monoclinic Sr₃Au₂La₂ (C2/m, no. 12)
functional: ML-DFT-r2SCAN
resistivity–mean free path product along the best axis: 24.9 ×10⁻¹⁶ Ω m²

rhombohedral Ca₃Si₆Ni₂Pt₄ (R3̄m, no. 166)
functional: ML-DFT-r2SCAN
resistivity–mean free path product along the best axis: 12.5 ×10⁻¹⁶ Ω m²

tetragonal BaAl₃Ge₃Ir₃Pd (I4/mmm, no. 139)
functional: ML-DFT-r2SCAN
resistivity–mean free path product along the best axis: 16.3 ×10⁻¹⁶ Ω m²

Zr2CrAg (P4mm)
functional: ML-DFT-r2SCAN
resistivity–mean free path product along the best axis: 15.2 ×10⁻¹⁶ Ω m²

Zr3Al4 (P-4m2)
functional: ML-DFT-r2SCAN
resistivity–mean free path product along the best axis: 15.9 ×10⁻¹⁶ Ω m²

orthorhombic TaCo₂AcN (Cmcm, no. 63)
functional: ML-DFT-r2SCAN
resistivity–mean free path product along the best axis: 22.0 ×10⁻¹⁶ Ω m²

triclinic Rh₃Cu₅Fe₅Ti₁₀ (P1̄, no. 2)
functional: ML-DFT-r2SCAN
resistivity–mean free path product along the best axis: 16.1 ×10⁻¹⁶ Ω m²

orthorhombic Sr₃Ho₆Sb₂RuC₃ (Pmm2, no. 25)
functional: ML-r2SCAN+rVV10
resistivity–mean free path product along the best axis: 35.1 ×10⁻¹⁶ Ω m²

YSc3Ni8 (R3m)
functional: ML-DFT-r2SCAN
resistivity–mean free path product along the best axis: 16.9 ×10⁻¹⁶ Ω m²

Sr7RaN3 (P3m1)
functional: ML-r2SCAN+rVV10
resistivity–mean free path product along the best axis: 42.7 ×10⁻¹⁶ Ω m²

trigonal YCaSr₄Ba₂ (P3̄, no. 147)
functional: ML-DFT-r2SCAN
resistivity–mean free path product along the best axis: 52.1 ×10⁻¹⁶ Ω m²

hexagonal Co₃Y₂Ge (P6₃/mmc, no. 194)
functional: ML-DFT-r2SCAN
resistivity–mean free path product along the best axis: 20.7 ×10⁻¹⁶ Ω m²

monoclinic Al₁₁NiY (C2/m, no. 12)
functional: ML-DFT-r2SCAN
resistivity–mean free path product along the best axis: 8.6 ×10⁻¹⁶ Ω m²

hexagonal Co₃Nb₂Ti₂Ca₃Cl₂ (P6̄, no. 174)
functional: ML-DFT-r2SCAN
resistivity–mean free path product along the best axis: 20.9 ×10⁻¹⁶ Ω m²

tetragonal SnNbTi₂ (P4₂/mmc, no. 131)
functional: ML-DFT-r2SCAN
resistivity–mean free path product along the best axis: 13.5 ×10⁻¹⁶ Ω m²

orthorhombic Al₅Ta₆Mg (Cmmm, no. 65)
functional: ML-DFT-r2SCAN
resistivity–mean free path product along the best axis: 12.3 ×10⁻¹⁶ Ω m²

tetragonal Cu₂PuSi₂ (I4/mmm, no. 139)
functional: ML-DFT-r2SCAN
resistivity–mean free path product along the best axis: 24.3 ×10⁻¹⁶ Ω m²

tetragonal Pt₃BaP (I4mm, no. 107)
functional: ML-DFT-r2SCAN
resistivity–mean free path product along the best axis: 14.0 ×10⁻¹⁶ Ω m²

orthorhombic Ca₃TaRu₂ (Pmma, no. 51)
functional: ML-DFT-r2SCAN
resistivity–mean free path product along the best axis: 14.6 ×10⁻¹⁶ Ω m²

BaAg6Cu6 (Immm)
functional: ML-DFT-r2SCAN
resistivity–mean free path product along the best axis: 13.6 ×10⁻¹⁶ Ω m²

tetragonal Au₃Ag₁₂Mg (P4/mmm, no. 123)
functional: ML-DFT-r2SCAN
resistivity–mean free path product along the best axis: 10.6 ×10⁻¹⁶ Ω m²

tetragonal ScMgSb (I4/mmm, no. 139)
functional: ML-DFT-r2SCAN
resistivity–mean free path product along the best axis: 17.7 ×10⁻¹⁶ Ω m²

tetragonal Au₄Mn₂Sr (I4/mmm, no. 139)
functional: ML-DFT-r2SCAN
resistivity–mean free path product along the best axis: 16.8 ×10⁻¹⁶ Ω m²

orthorhombic IrRhSc₂Ge₄ (Amm2, no. 38)
functional: ML-DFT-r2SCAN
resistivity–mean free path product along the best axis: 11.7 ×10⁻¹⁶ Ω m²

tetragonal TaTiNb₈SiMo (P4mm, no. 99)
functional: ML-DFT-r2SCAN
resistivity–mean free path product along the best axis: 7.5 ×10⁻¹⁶ Ω m²

trigonal Ga₂VAl₂NbHf₂ (P3m1, no. 156)
functional: ML-DFT-r2SCAN
resistivity–mean free path product along the best axis: 39.2 ×10⁻¹⁶ Ω m²

Pt12GaSn3 (P4/mmm)
functional: ML-DFT-r2SCAN
resistivity–mean free path product along the best axis: 30.2 ×10⁻¹⁶ Ω m²

orthorhombic IrRhCrV (Pmmm, no. 47)
functional: ML-DFT-r2SCAN
resistivity–mean free path product along the best axis: 8.7 ×10⁻¹⁶ Ω m²

tetragonal SnIn₂Tb₂ (P4/mbm, no. 127)
functional: ML-DFT-r2SCAN
resistivity–mean free path product along the best axis: 26.1 ×10⁻¹⁶ Ω m²

orthorhombic Cu₅Pt₂Ca (Immm, no. 71)
functional: ML-DFT-r2SCAN
resistivity–mean free path product along the best axis: 12.0 ×10⁻¹⁶ Ω m²

orthorhombic PtPdRhY (Pmmm, no. 47)
functional: ML-DFT-r2SCAN
resistivity–mean free path product along the best axis: 8.3 ×10⁻¹⁶ Ω m²

tetragonal RhTa₈ (I4/mmm, no. 139)
functional: ML-DFT-r2SCAN
resistivity–mean free path product along the best axis: 6.77 ×10⁻¹⁶ Ω m²